Cr₃Nb gate electrode on a-SiO₂
functional: ML-DFT (r2SCAN)
remark: a learned potential made the glass; this method failed a lab check
EWF: 3.94 eV

crystalline Ir₃WC₄ gate electrode on a-HfO₂, with 2 interfacial O atoms per nm²
functional: ML-DFT (r2SCAN)
remark: a learned potential made the glass; this method failed a lab check
EWF: 5.03 eV

Ag₃Y gate electrode on a-Al₂O₃
functional: ML-DFT (r2SCAN)
remark: a learned potential made the glass; this method failed a lab check
EWF: 3.65 eV

LaW gate electrode on a-HfSiO₄
functional: ML-DFT (r2SCAN)
remark: a learned potential made the glass; this method failed a lab check
EWF: 3.69 eV

Rh₃Pb gate electrode on a-ZrO₂
functional: ML-DFT (r2SCAN)
remark: a learned potential made the glass; this method failed a lab check
EWF: 4.48 eV

Nb₃Co gate electrode on a-ZrO₂
functional: ML-DFT (r2SCAN)
remark: a learned potential made the glass; this method failed a lab check
EWF: 3.92 eV

LaMo gate electrode on a-ZrO₂
functional: ML-DFT (r2SCAN)
remark: a learned potential made the glass; this method failed a lab check
EWF: 3.56 eV

NiFe gate electrode on a-HfO₂
functional: ML-DFT (r2SCAN)
remark: a learned potential made the glass; this method failed a lab check
EWF: 4.24 eV

crystalline Rh₃Ti gate electrode on a-ZrO₂, with 2 interfacial O atoms per nm²
functional: ML-DFT (r2SCAN)
remark: a learned potential made the glass; this method failed a lab check
EWF: 4.45 eV

ZrSb gate electrode on a-Al₂O₃
functional: ML-DFT (r2SCAN)
remark: a learned potential made the glass; this method failed a lab check
EWF: 4.00 eV

crystalline WZr on amorphous Al2O3
functional: ML-DFT (r2SCAN)
remark: a learned potential made the glass; this method failed a lab check
EWF: 3.77 eV

Ca₃Pb gate electrode on a-HfO₂
functional: ML-DFT (r2SCAN)
remark: a learned potential made the glass; this method failed a lab check
EWF: 3.21 eV

Mo₃Sn gate electrode on a-SiO₂
functional: ML-DFT (r2SCAN)
remark: a learned potential made the glass; this method failed a lab check
EWF: 4.26 eV

crystalline Nb3ZrC4 on amorphous ZrO2
functional: ML-DFT (r2SCAN)
remark: a learned potential made the glass; this method failed a lab check
EWF: 4.02 eV

crystalline Nb₃WC₄ gate electrode on a-HfO₂
functional: ML-DFT (r2SCAN)
remark: a learned potential made the glass; this method failed a lab check
EWF: 4.14 eV

InSc on amorphous Al2O3
functional: ML-DFT (r2SCAN)
remark: a learned potential made the glass; this method failed a lab check
EWF: 3.55 eV

crystalline Pd₃HfN₄ gate electrode on a-ZrO₂
functional: ML-DFT (r2SCAN)
remark: a learned potential made the glass; this method failed a lab check
EWF: 4.24 eV

FeNi gate electrode on a-HfSiO₄
functional: ML-DFT (r2SCAN)
remark: a learned potential made the glass; this method failed a lab check
EWF: 4.48 eV

crystalline Ta₃ZrC₄ gate electrode on a-Al₂O₃
functional: ML-DFT (r2SCAN)
remark: a learned potential made the glass; this method failed a lab check
EWF: 3.80 eV

Ni₃Nb gate electrode on a-HfSiO₄
functional: ML-DFT (r2SCAN)
remark: a learned potential made the glass; this method failed a lab check
EWF: 4.39 eV

Ag₃Tl gate electrode on a-Al₂O₃
functional: ML-DFT (r2SCAN)
remark: a learned potential made the glass; this method failed a lab check
EWF: 3.97 eV

Y₃Mo gate electrode on a-HfO₂
functional: ML-DFT (r2SCAN)
remark: a learned potential made the glass; this method failed a lab check
EWF: 3.28 eV

MgSi on amorphous SiO2
functional: ML-DFT (r2SCAN)
remark: a learned potential made the glass; this method failed a lab check
EWF: 3.37 eV

TaSi₃ gate electrode on a-ZrO₂
functional: ML-DFT (r2SCAN)
remark: a learned potential made the glass; this method failed a lab check
EWF: 3.98 eV